Crystal & Symmetry & Theory & Mean electron effective mass [m_e] \\
\hline
KV(CO3)F & P-6c2 & ML-r²SCAN+U & 3.3 \\